Na₃Be₂Al₃ZnPo₉ (Pbcm); ML-r2SCAN; effective mass of a hole (m*h): 0.55 m_e
wurtz-stannite Cu₂MgSiS₄(110) on top of tetragonal MgF₂(110); ML-r2SCAN+rVV10 with HSE06 band edges; VBO (Cu₂MgSiS₄ − MgF₂): 5.85 eV
TbMgB₅O₁₀ (P2₁/c); ML-r2SCAN (remark: without LO-TO splitting); maximum zone-center phonon frequency (no LO-TO splitting): 1418 cm⁻¹
Cd₂GeAs₄ (Pnma), F interstitial (Fᵢ); an ML model of the study of a defect (r2SCAN, against HSE06's band edges) (remark: further charges may be stable); defect formation enthalpy at mid-gap EF under the growth conditions most favourable to the defect: 0.87 eV
Ba2Mn(AsO3)2 (C2/m); ML-r2SCAN+U; effective mass of electrons: 0.99 m_e
Ni₄CoS₄ (I-42m), (001) facet; ML-r2SCAN; E_vac − EF: 5.29 eV
Li18Lu2Mg3Te12S4 (P-1); ML-r2SCAN (remark: without LO-TO splitting); maximum zone-center phonon frequency (no LO-TO splitting): 433 cm⁻¹
glassy silicon-arsenic-sulfur (14 at.% Si, 34 at.% As and 52 at.% S); an ML model of a learned potential; ρ_mass: 2.60 g/cm3
ordered CdTe₀.₇₅Se₀.₂₅ (P-43m), (210) facet, from the bulk band edges; ML-r2SCAN+rVV10; VBM depth below vacuum: 5.79 eV
SrLaAuSe₂S (Cmcm); ML-r2SCAN and r2SCAN+rVV10; electronic part of the relative permittivity (εel): 7.16
K₃Zn₂LuS₆ (C2/m); ML-HSE06; predicted electronic band gap: 1.66 eV
junction between Ag₀.₅K₀.₅NbO₃ and PbTi₀.₅Sn₀.₅O₃, strained to SrHfO₃ (001); an ML model of a dielectric-dependent hybrid+SOC (remark: this method failed a lab check); VBO (K₀.₅Ag₀.₅NbO₃ − PbSn₀.₅Ti₀.₅O₃): -0.32 eV